Task: estimate the ML-r²SCAN result for CuZn2GaS4 [I-42m].
Answer: electronic permittivity by r2SCAN 6.3